Machine-learning estimates, not calculations

Q: What does ML-r2SCAN+rVV10 give for Al(100) on an YSi(010) substrate?
A: The work of separation is 1.8 J/m².

Task: estimate the ML-r2SCAN+rVV10 result for YCu<sub>5</sub>(0001) on a LaMg(111) substrate.
Answer: work of separation 2.5 J/m²

Task: estimate the ML-r2SCAN+rVV10 result for Sr(111) on MgF2(110) (rutile structure) (remark: this method failed a lab check: a work of adhesion's change between two substrates).
Answer: work of separation 0.5 J/m²

Task: estimate the ML-r2SCAN+rVV10 result for Nb<sub>3</sub>Sn(110) on a Ti<sub>2</sub>O<sub>3</sub>(01-12) substrate.
Answer: work of separation 2.9 J/m²